formula	symmetry	system	functional	remark	result
KHSeO4	P1	-	ML-DFT-r2SCAN	-	shear modulus 10.9 GPa
Zn2V2O7	C2/c	F substituting for O (F_O)	an ML model of the study of a defect (r²SCAN, against HSE06's band edges)	further charges may be stable	defect's formation energy in mid-gap, under the growth that favours it -0.07 eV
Ba2MgSn2Te6P2 (010)	Cm	-	ML-DFT-r2SCAN	-	ionization potential 4.69 eV
InTaOBr2Cl2	C2	-	ML-r²SCAN+rVV10	-	predicted band gap 1.39 eV
NiAl(110)/TiO2(001) (anatase structure)	-	-	ML-r²SCAN+rVV10 with HSE06 band edges	-	electron barrier 0.11 eV
K3CeNp2S6	C2/m	-	ML-DFT-r2SCAN	-	shear modulus 26.9 GPa
La3In5SiB3	P4/nmm	-	ML-DFT-r2SCAN	-	plasma frequency 3.28 eV
C12H7Br2N	P21	-	ML-DD-r²SCANH with spin-orbit coupling	-	predicted band gap 4.71 eV
Mg2Ag5In3 (001)	C2/m	-	ML-DFT-r2SCAN	-	surface energy 0.70 J/m2
amorphous Zn47Sn27Si26 oxide	-	-	ML-DFT-r2SCAN	a learned potential made the glass	static dielectric constant 10.9
InLiI3	P21/c	-	ML-DFT-HSE06	-	predicted band gap 2.89 eV
Ca8As5At	I-4	-	ML-r²SCAN+rVV10	-	electron effective mass 1.29 m_e
AlP0.9375As0.0625/GaP0.9375As0.0625 heterojunction on a (001) AlAs0.4375P0.5625 substrate	-	-	ML-HSE06 with spin–orbit coupling	this method failed a lab check	hole barrier from the first layer into the second -0.63 eV
melt-quenched amorphous Si0.54B0.34Y0.12Ox	-	-	ML-r²SCAN with HSE06's shift	a learned potential made the glass; this method failed a lab check	predicted Tauc gap 6.89 eV
melt-quenched amorphous Ti0.43P0.31Si0.26Ox	-	-	ML-DFT-r2SCAN	a learned potential made the glass	static dielectric constant 9.2
LiMnGa2 (100)	Fm-3m	-	ML-DFT-r2SCAN	-	surface energy 1.08 J/m2
Li2CaC3	P-4n2	-	ML-DFT-HSE06	-	predicted band gap 2.03 eV
Sr2VCdO6	R-3	-	ML-DFT-HSE06	-	predicted band gap 0.00 eV
YSbSe4	I41/a	Sb self-interstitial (Sb_i)	ML-r²SCAN with HSE06 band edges	further charges may be stable	transition level above valence band (0/-1) 0.72 eV
a-Fe–Co–Al–B (41 at.% Fe, 26 at.% Co, 15 at.% Al and 18 at.% B)	-	-	ML-DFT-r2SCAN	a learned potential made the glass; the modulus is about 15% above a fully relaxed glass's	Young's modulus 167 GPa
Ag3TaS4	P-43m	P on S's site	ML-r²SCAN+rVV10 with HSE06 band edges	further charges may be stable	transition level above valence band (0/-1) 1.03 eV
LaScMo3O12	C2/c	Sc vacancy, in the growth that favours it most	ML-r²SCAN with HSE06 band edges	further charges may be stable	formation energy with Fermi level in mid gap 4.37 eV
Ca3Bi2Ag3NbF18	Pm	-	ML-DFT-r2SCAN	-	bulk modulus 62 GPa
SrMn4Si5O15	P-1	-	ML-DFT-HSE06	-	electronic permittivity 2.90